Estimates, from a fitted model

For each compound: ML-estimated formation enthalpy [eV/at.]; ML-estimated hardness H [GPa]; ML-estimated compression modulus [GPa]; ML-estimated Debye temperature θ_D [K]; ML-estimated total thermal conductivity [W/(m K)]
Co3Mn2SrAs5, -0.47 5.6 80 294 4.2
manganese dihydride, -0.12 3.82 73 528 13
Pbcm Ge3Li2O7, -2.1 7.8 105 548 6.1
P4/mmm K2PdI4, -1.1 0.63 10.8 119 0.9
Zn2PbO4, -1.4 5.4 155 340 4.3
Te2O5F2, -1.3 4.11 45.1 327 5.2
K2GeBi2Se3O11, -1.4 2.88 39.7 264 0.9
IrSrF6, -2.6 3.33 42.1 257 1.6
CeAl0.3Ni4.7, -0.35 5.7 152 378 21
Ti2Co3Si, -0.59 15.0 202 518 15
SrH4SO6, -1.7 1.26 40.8 344 1.0
Rb4S14Ta3, -1.0 1.34 16.2 168 1.1
AuSr3CsI6Br4, -1.6 0.88 16.0 116 0.34
AlRbSiO4, -3.1 6.8 54 445 2.5
Mg2Si11, -0.01 7.4 85 548 7.7
MnLa2O4, -3.3 5.6 121 384 2.6
Pnma TeCl6, -0.57 0.68 7.6 138 1.1
Gd0.1Pt0.9, -0.34 2.25 226 238 31
Au2AlPr2, -0.76 3.97 78 191 9
Co2AsGa, -0.30 7.1 150 358 7.2
LuRbCs2F6, -3.6 1.38 31.8 210 1.0
O4SbY, -2.7 6.8 158 469 5.6
AgBSn, 0.13 4.31 93 264 23
Sc2S3O9, -2.3 3.11 18.1 291 3.8
Hf5Se3, -1.1 3.75 79 259 11
P63/mcm Tl3Mg5, -0.09 1.33 39.3 178 19
EuBr2, -2.4 0.68 28.8 162 1.0
TlAsRb2F10, -2.4 0.99 21.4 187 0.78
Fe3Zr2, -0.23 8.2 135 367 12
Ce4S3, -2.0 3.11 65 252 2.7
TlO3, -0.38 2.97 78 235 2.7
SO, -0.9 1.62 9.1 205 4.3